Machine-learning estimates for possibly hypothetical materials

Formula & Symmetry & System & Functional & Result \\
\hline
Fr3LiS2 & R3m & (11-20) surface & an ML model of the study of adsorption in HSE06+D4 (starting from r²SCAN's structures) & energy of adsorption of CO from the D4-corrected HSE06 hybrid functional -0.57 eV \\
La$_3$AlGe(102) surface & P4mm & - & ML-r2SCAN & r²SCAN ΔE$_{ads}$(H) -0.97 eV \\
LaCuAu$_2$(11$\bar{1}$) surface & C2/c & - & ML-RPBE & *OH adsorption energy ΔE from RPBE -1.30 eV \\
TeHf$_2$ZrC$_2$N$_2$(01$\bar{1}$8) surface & R$\bar{3}$m & - & ML-RPBE & E$_{ads}$(H) from RPBE -0.38 eV \\
Hf$_2$ThRu(100) surface & Fm$\bar{3}$m & - & an ML model of the study of adsorption in HSE06 (starting from r²SCAN's structures) & HSE06 adsorption energy of OH -2.11 eV \\
RaZnO$_3$(100) surface & C2/m & - & ML-RPBE & E$_{ads}$(C) from RPBE 3.97 eV \\
DyCuGa(001) surface & C2/m & - & ML-RPBE & E$_{ads}$(H) from RPBE -0.37 eV \\
Y$_6$CoRh$_5$(131) surface & Cmmm & - & an ML model of the study of adsorption in HSE06+D4 (starting from r²SCAN's structures) & sulfur adsorption energy E$_{ads}$ at the HSE06-D4 level -3.20 eV \\
Mn6Ni16P7 & I4/mmm & (001) surface & ML-r2SCAN & r²SCAN ΔE$_{ads}$(H) -0.53 eV \\
HoPdAl(10$\bar{1}$1) surface & R$\bar{3}$ & - & ML-RPBE & E$_{ads}$(N) from RPBE -1.28 eV \\
Al$_6$Fe$_9$PdPt$_2$(100) surface & I4mm & - & ML-r2SCAN & r²SCAN ΔE$_{ads}$(H) -0.65 eV \\
Cu$_5$Ta$_{12}$N$_{20}$(001) surface & C2/m & - & an ML model of the study of adsorption in HSE06 (starting from r²SCAN's structures) & HSE06 ΔE$_{ads}$(O) 0.89 eV \\
BiVO$_3$(11$\bar{2}$0) surface & R3c & - & an ML model of the study of adsorption in HSE06+D4 (starting from r²SCAN's structures) & hydrogen adsorption energy E$_{ads}$ at the HSE06-D4 level -0.40 eV \\
Ca$_2$Ti$_2$ZnC$_3$P$_2$(010) surface & Pnma & - & ML-RPBE & E$_{ads}$(Cl) from RPBE -1.84 eV \\
TiO$_2$ (titania) & P4$_2$/mnm & (110) face & an ML model of the study of adsorption in HSE06+D4 (starting from r²SCAN's structures) & hydrogen adsorption energy E$_{ads}$ at the HSE06-D4 level -0.20 eV \\
Rb2ZrI6 & Fm-3m & (111) surface & ML-r2SCAN & r²SCAN ΔE$_{ads}$(H) 1.06 eV \\
YScAsSe & R3m & (11-20) surface & ML-RPBE & *CO adsorption energy ΔE from RPBE -0.76 eV \\
Zr$_8$C$_3$P$_4$(010) surface & C2/m & - & an ML model of the study of adsorption in HSE06 (starting from r²SCAN's structures) & HSE06 ΔE$_{ads}$(F) -2.25 eV \\
Zn3InN3 & I41/amd & (110) surface & an ML model of the study of adsorption in HSE06+D4 (starting from r²SCAN's structures) & nitrogen adsorption energy E$_{ads}$ at the HSE06-D4 level 1.56 eV \\
C13H15NO5 & Iba2 & (011) surface & an ML model of the study of adsorption in HSE06 (starting from r²SCAN's structures) & HSE06 ΔE$_{ads}$(S) 0.58 eV \\
Ge$_3$P$_4$(100) surface & C2/m & - & ML-r2SCAN & CO adsorption energy (r2SCAN) -0.17 eV \\
HoIr3 & R-3m & (01-18) surface & ML-RPBE & E$_{ads}$(O) from RPBE -0.84 eV \\
V$_6$CoAs(221) surface & Pm$\bar{3}$ & - & ML-RPBE & E$_{ads}$(Cl) from RPBE -2.29 eV \\
Pd5S8 & F-43m & (110) surface & ML-RPBE & *CO adsorption energy ΔE from RPBE -0.74 eV \\